Machine-learning estimates, not calculations

Formula, Method, Remark, Result
SrTl(100) [Pm-3m] with a manganese aluminum (001) [P4/mmm] overlayer, ML-r2SCAN+rVV10, -, work of separation per unit area 2.24 J m-2
interface between CuPd(110) and rhenium diboride (11−20), ML-r2SCAN+rVV10, "this method has passed no lab check, and failed one on pairs that react", interface separation energy 4.3 J m-2
copper(I) iodide (110) [F-43m] with a NdHg(110) [Pm-3m] overlayer, ML-r2SCAN+rVV10, this method failed a lab check: work of separation, work of separation per unit area 1.11 J m-2
hafnium pentatelluride (010) [Cmcm] with a niobium arsenide (101) [I41md] overlayer, ML-r2SCAN+rVV10, -, work of separation per unit area 0.7 J m-2
Pna21 MgGeN2(010) on Pnma Sr2Si(001), ML-r2SCAN+rVV10, -, work of separation per unit area 1.08 J m-2
molybdenum diphosphide (010) [Cmc21] with a dimolybdenum carbide (010) [Pbcn] overlayer, ML-r2SCAN+rVV10, -, work of separation per unit area 3.15 J m-2
platinum(111) [Fm-3m] with a cobalt(10-11) [P63/mmc] overlayer, ML-r2SCAN+rVV10, -, work of separation per unit area 4.7 J m-2
interface between nickel monoaluminide (110) and sodium oxide (110), ML-r2SCAN+rVV10, this method failed a lab check: a work of adhesion's change between two substrates, interface separation energy 1.36 J m-2
TcP3(100) [Pnma] with a Co2Al9(011) [P21/c] overlayer, ML-r2SCAN+rVV10, this method failed a lab check: work of separation, work of separation per unit area 2.5 J m-2
Fddd TiSi2(010) on P4/mmm PdHg(110), ML-r2SCAN+rVV10, -, work of separation per unit area 2.33 J m-2
indium nitride (0001)A [P63mc] with a CaIn2P2(0001) [P63/mmc] overlayer, ML-r2SCAN+rVV10, -, work of separation per unit area 2.08 J m-2
interface between magnesium(0001) and aluminum fluoride (10−10), ML-r2SCAN+rVV10, this method failed a lab check: a work of adhesion's change between two substrates, interface separation energy 0.67 J m-2
Bi2OS2(001) [P4/nmm] with a LiPd(10-10) [P-6m2] overlayer, ML-r2SCAN+rVV10, this method failed a lab check: work of separation, work of separation per unit area 1.33 J m-2
NaScO2(10-14) [R-3m] with a Sc3InN(110) [Pm-3m] overlayer, ML-r2SCAN+rVV10, this method failed a lab check: work of separation, work of separation per unit area 1.09 J m-2
zirconium silicon selenide (001) [P4/nmm] with a palladium monosilicide (011) [Pnma] overlayer, ML-r2SCAN+rVV10, -, work of separation per unit area 0.66 J m-2
silver aluminum telluride (101) [I-42d] with a Ti2InN(10-10) [P63/mmc] overlayer, ML-r2SCAN+rVV10, this method failed a lab check: work of separation, work of separation per unit area 0.91 J m-2